Surrogate-model predictions

Formula & Method & Work of separation [J/m²] \\
\hline
I4/mcm Nb5Ge3(110) on Pm-3m Ni3Si(110) & ML-r²SCAN+rVV10 & 5 \\